Q: What does ML-r²SCAN give for Ca2(CoO4)2·H2O [C2]?
A: The electron effective mass is 8.9 m_e.

Q: What does ML-r²SCAN give for Mg2TaO3N(100) surface [Cmcm] (from the bulk band edges)?
A: The ionization potential is 5.14 eV.